Estimates, from a fitted model

For each compound: ML-estimated bulk modulus [gigapascals]; ML-estimated shear modulus [GPa]
GaNa4H7 = 21.0 14.5
P3O7 = 36.6 28.2
BiO9Sb3 = 120 76
In2B = 69 28.1
Bi0.06Ir2O7Sm1.94 = 199 73
Sr2Sn7O16 (R-3) = 161 66
Si0.01Zn0.99O = 143 44.8
BS2Ag (R3m) = 49.2 14.5